To the reader: each result here is what a machine-learned model estimates the named functional would give, not a calculation or measurement. Some random noise has been added.

When Ag(111) on rhenium diboride-type ReB2(11-20) with 9.4e14 atoms/cm² of B where the two meet (remark: not checked against measurements) is treated with ML-r2SCAN, the relaxed work of separation (cost per unit area of detaching the film, with the impurity on the more favourable face) is about 1.44 J/m2.
The ML-r2SCAN+rVV10 value of the relaxed work of adhesion for the Co(0001)/ZrO2(001) (baddeleyite structure) stack with B at 2.5 atoms per nm² between the layers (remark: this method failed a lab check: a work of adhesion's change between two substrates) is about 1.9 J/m².
Using ML-HSE06, we find that the pairwise binding energy for In substituting for Zn and the Zn monovacancy side by side in zinc-blende ZnS (remark: all defects neutral) is 3.89 eV.
The ML-r2SCAN data give the relaxed adhesion energy (work per area to split the interface, minimized over which surface keeps the impurity) for Cu(111) on B-ended rhenium diboride-type ReB2(0001) with 0.56 ML of Cl between them (remark: not checked against measurements) as 0.4 J/m².
We consider interstitial N held at the vacancy-dopant cluster Zn4V in silicon, for which the ML-HSE06 sequential binding energy (energy with which the preformed neutral cluster holds one further neutral interstitial) is 1.7 eV.
The binding energy (separated minus paired, all defects neutral) obtained with ML-HSE06 for an extra N atom between lattice sites as a nearest neighbour of one La atom in place of a host Ce atom in CeO2 is 1.16 eV.
Within the ML-r2SCAN approximation, the interfacial segregation energy for Sb occupying one Ge site sitting between the PdGe film and the Ge(001) surface (remark: an idealized interface) takes the value -1.0 eV.
With exchange and correlation described by ML-r2SCAN+rVV10, the impurity-modified work of separation for an interface holding 6.6 atoms/nm² of Cl between Au(111) and rock salt-type TiN(110) (remark: this method has passed no lab check, and failed one on pairs that react) is 0.4 J/m².
Question: For interstitial Au at the buried interface of NiSi2-covered Ge(110) (remark: an idealized interface), what is the bulk-to-interface segregation energy in ML-r2SCAN? Answer: -1.7 eV.
For a system consisting of O at an interstitial site at the boundary between Si(110) and a film of ErSi (CrB type) (remark: an idealized interface), the ML-r2SCAN segregation energy (energy change on moving the dopant from inside the semiconductor to its most stable interface site) is -1.9 eV.
If ML-r2SCAN is used for Au2Ga on Si(001) with one Zn atom in place of a host Si atom at the interface (remark: an idealized interface), the resulting interfacial segregation energy (energy at the preferred interface site, taking the semiconductor interior as zero) is about -1.37 eV.
